Rough figures, taken from calculations and perturbed at random.

For vacancy-mediated Cu diffusion on the Be sublattice in wurtzite BeO (q = -2, unpaired electrons: 1), the migration barrier within the (0 0 1) plane expected from approximate HSE06 is 1.91 eV.
For the Em (3D) of Ta migration by the interstitial mechanism in Y2O3 (Ia-3, bixbyite, charge +5) (remark: r2SCAN's barrier changed by -0.42 eV from the smaller supercell to the larger, so it may not be converged in the cell's size; In r2SCAN a form with the displaced host atom further from the guest, or the host further rearranged, lies up to 0.8 eV below the lowest compact form), approximate r²SCAN yields about 1.99 eV.
The entry for N interstitial migration in β-Ga2O3 (q = +3) records the approximate HSE06 ΔEm ([0 1 0] direction) as 0.38 eV.
Method: approximate r²SCAN; property: Em (3D); structure: Ag interstitial migration in zinc blende GaAs (q = +1); value: about 0.76 eV.
This section concerns He interstitial migration in C54 TiSi2, whose Em (3D) in approximate r²SCAN is 0.45 eV.
If you need the migration barrier within the (0 0 1) plane for Zn interstitial migration in ordered zinc blende In0.5Ga0.5As (q = +2), approximate HSE06 gives 0.3 eV.
Using approximate r²SCAN, we find that the migration barrier within the (0 0 1) plane for S migration by the interstitial mechanism in WSe2 (P63/mmc, bulk 2H, charge 0) is about 1.1 eV.
What does approximate r²SCAN give for the ΔEm ([0 0 1] direction) of H interstitial migration in rutile TiO2 (q = +1) (remark: The test that the top is a first-order saddle didn't settle)? about 0.95 eV.
For Cl interstitial migration in rutile TiO2 (q = +1), we find the approximate HSE06 ΔEm ([0 0 1] direction) to be about 0.5 eV.
